formula	symmetry	system	theory	remark	result
junction between Si0.53125Ge0.46875 and Al0.375Ga0.625As0.9375Sb0.0625 on GaAs(110)	-	-	ML-HSE06 with spin–orbit coupling	this method failed a lab check	valence band lineup (Si0.53125Ge0.46875 measured from Al0.375Ga0.625As0.9375Sb0.0625) 0.31 eV
Fm-3m Cs2PtCl6(110) on Fm-3m LuS(100)	-	-	ML-r2SCAN+rVV10	this method failed a lab check	interfacial work of separation 1.52 J m-2
P21/m TaSe3(001) on Ia-3 Ho2O3(110), fit 2	-	-	ML-r2SCAN+rVV10	this method failed a lab check	interfacial work of separation 0.53 J m-2
Pd	-	Pd interstitial migration, path: the easiest	ML-r2SCAN on a learned potential's paths	-	diffusion barrier 0.30 eV
I4_1/amd CaCrO4(100) grown on P6_3/mmc GaS(0001)	-	-	ML-r2SCAN+rVV10	this method failed a lab check	interfacial work of separation 0.26 J m-2
Al1 Ni4	I4/m, No. 87	(001) surface plane	ML-r2SCAN+rVV10	-	surface energy 2.78 J m-2
amorphous Zr24.6Y10.5O64.9	-	-	ML-r2SCAN+rVV10	a learned potential made the glass	energy of formation ΔE_f -3.74 eV per atom
Fe(110) on a PtSi(011) (MnP type) substrate	-	-	ML-r2SCAN+rVV10	this method failed a lab check	interfacial work of separation 3.49 J m-2
Ba2 In1 Sn1	Cmcm, No. 63	-	ML-PBEsol with spin–orbit coupling	-	bulk resistivity at room temperature 123 micro-ohm cm
Na1 P3 Zn4	R-3m, No. 166	pair of Zn_Na and Na_Zn antisite defects, charge: 0	ML-r²SCAN	-	energy cost of swapping two nearby atoms 1.85 eV
SrCaHf7O16	R3	-	ML-r²SCAN	without LO-TO splitting	ω_max(Γ) 772 1/cm
Ir1 La1 O6 Si1	P312, No. 149	-	ML-r²SCAN	without LO-TO splitting	ω_max(Γ) 770 1/cm
4H-SiC(0001) covered by Re	-	-	ML-r²SCAN	-	interface energy per unit area 1.90 J m-2
Pd(111) on a V2O5(001) (shcherbinaite type) substrate	-	-	ML-r2SCAN+rVV10 with HSE06 band edges	-	Schottky barrier height for electrons 0.54 eV
Br2 Cl1 In1	Pnma, No. 62	-	ML-r2SCAN+rVV10	-	G-modulus 9.6 GPa
Ir2 La2 Mg1	Immm, No. 71	neutral La vacancy (V_La), La-rich	ML-r²SCAN	-	defect formation enthalpy ΔH_f 3.00 eV